Neural-network predictions.

Within ML-r2SCAN+rVV10 with HSE06 band edges, the Cr(110)/ML GaTe junction (remark: this method failed a lab check) is found to have a Schottky barrier height for electrons of 0.63 eV.

Within ML-r2SCAN+rVV10 with HSE06 band edges, the Pd(110)/ML PtS2 junction (remark: this method failed a lab check) is found to have a Schottky barrier height for electrons of 1.22 eV.

monolayer ZrSe2 on Sb(01-12) was studied in ML-r2SCAN+rVV10 with HSE06 band edges (remark: this method failed a lab check), where its Schottky barrier height for electrons equals 0.23 eV.

Within ML-r2SCAN+rVV10 with HSE06 band edges, the WSi2(110)/ML Sb2Te3 junction (remark: this method failed a lab check) is found to have a Schottky barrier height for electrons of -0.22 eV.